Rough figures, taken from calculations and perturbed at random

We ran approximate DFT-HSE06 on Cu_i-Sr_Hf in monoclinic hafnium(IV) oxide (P21/c, no. 14) and found that its binding energy (positive if they attract) (Sr_Hf(-2) + Cu_i(+1) → Sr_Hf–Cu_i(-1)) is 1.05 eV.